Machine-learning estimates, not calculations

Compound	Functional	Remark	Work of interfacial separation [J/m^2]
tetragonal MoO₂(001) on top of tetragonal Ba₂PbO₄(001)	ML-estimated r²SCAN+rVV10	this method failed a lab check: work of separation	1.4
Pm-3m ScPt(110) on P4/mcc TaTe4(110)	ML-estimated r²SCAN+rVV10	-	1.4